{"formula": "B₂₇-TiB (101)/β-WP₂ (010) interface", "xc": "ML-r²SCAN+rVV10", "remark": "this method failed a lab check", "work of separation W_sep [J/m2]": 3.61}
{"formula": "melt-quenched amorphous Si₀.₄₉Y₀.₄₄Ta₀.₀₇O₁.₁₀₅N₀.₄₇₃", "xc": "ML-HSE", "remark": "a learned potential made the glass", "estimated band gap (tail states included) [eV]": 4.19}